monoclinic VSiO3 (C2/c, No. 15), (110) surface plane; ML-DFT (r2SCAN); Cl adsorption energy (r2SCAN): -2.31 eV
La3Zn4Cu12Ge2Sb (Pmm2), (010) surface; an ML model of the study of adsorption in HSE06+D4 (starting from r2SCAN's structures); E_ads of CH3 (HSE06+D4): 0.19 eV
tetragonal InCu3 (I4/mmm, No. 139), (001) surface plane; an ML model of the study of adsorption in HSE06+D4 (starting from r2SCAN's structures); adsorption energy ΔE_H calculated with HSE06+D4: -0.17 eV
monoclinic SnCdAg2Se4 (Pc, No. 7), (010) surface plane; ML-RPBE; DFT-RPBE adsorption energy E_ads of N: 2.66 eV
HfMn4P (C2/m), (310) surface; ML-RPBE; DFT-RPBE adsorption energy E_ads of H: -0.78 eV
orthorhombic CoCa2 (Pnma, No. 62), (101) surface plane; ML-DFT (r2SCAN); F adsorption energy (r2SCAN): -3.07 eV
tetragonal AlRh4FeMn2 (P4/mmm, No. 123), (112) surface plane; ML-RPBE; DFT-RPBE CH3 adsorption energy: 0.69 eV
orthorhombic PrOCd (Pnma, No. 62), (101) surface plane; ML-RPBE; DFT-RPBE adsorption energy E_ads of O: -1.15 eV
tetragonal BiSr4NTe (I4mm, No. 107), (100) surface plane; an ML model of the study of adsorption in HSE06 (starting from r2SCAN+rVV10's structures); sulfur adsorption energy calculated with the HSE06 hybrid functional: -1.75 eV
tetragonal Mg2GdTe (P4/mmm, No. 123), (111) surface plane; an ML model of the study of adsorption in HSE06 (starting from r2SCAN's structures); oxygen adsorption energy calculated with the HSE06 hybrid functional: -2.35 eV
orthorhombic Cr2SbN (Pmn2_1, No. 31), (230) surface plane; ML-DFT (r2SCAN); H adsorption energy (r2SCAN): -0.47 eV
rhombohedral AlMg3Y4 (R-3m, No. 166), (11-20) surface plane; ML-BEEF-vdW, on RPBE's structures; BEEF-vdW sulfur adsorption energy E_ads: -3.41 eV
cubic SbPdS (P2_13, No. 198), (100) surface plane; an ML model of the study of adsorption in HSE06+D4 (starting from r2SCAN's structures); adsorption energy ΔE_S calculated with HSE06+D4: 0.36 eV
YScO3 (Pnma), (001) surface; an ML model of the study of adsorption in HSE06 (starting from r2SCAN's structures); ΔE_ads(NH3) at the HSE06 level: -0.96 eV
cubic Co4YPr (F-43m, No. 216), (110) surface plane; an ML model of the study of adsorption in HSE06+D4 (starting from r2SCAN's structures); E_ads of CO (HSE06+D4): -2.86 eV
tetragonal Y5AsSe4 (I4/mmm, No. 139), (105) surface plane; ML-RPBE; DFT-RPBE adsorption energy E_ads of N: 0.28 eV
monoclinic YHf5C5 (C2/m, No. 12), (010) surface plane; an ML model of the study of adsorption in HSE06 (starting from r2SCAN's structures); ΔE_ads(OH) at the HSE06 level: -1.89 eV
monoclinic Rh4Sb3As (Pm, No. 6), (10-1) surface plane; ML-RPBE; DFT-RPBE CO adsorption energy: -1.23 eV
tetragonal Rh4Mg3As (I4/mmm, No. 139), (001) surface plane; ML-RPBE; DFT-RPBE H2O adsorption energy: -0.24 eV
rhombohedral Sn2Nb3Pd3 (R32, No. 155), (10-14) surface plane; ML-RPBE; DFT-RPBE adsorption energy E_ads of O: -1.77 eV
tetragonal Ni4CeSi3 (P4/mmm, No. 123), (102) surface plane; ML-DFT (r2SCAN); DFT-r2SCAN CO adsorption energy: -1.72 eV
monoclinic Nb2TaHfC4 (P2/m, No. 10), (011) surface plane; an ML model of the study of adsorption in HSE06 (starting from r2SCAN's structures); ΔE_ads(CO) at the HSE06 level: -1.45 eV
tetragonal BiIrTi2 (P4/mmm, No. 123), (001) surface plane; ML-RPBE; DFT-RPBE adsorption energy E_ads of H: -0.53 eV
SrHfP2 (R3m), (0001) surface; ML-RPBE; DFT-RPBE adsorption energy E_ads of N: 0.27 eV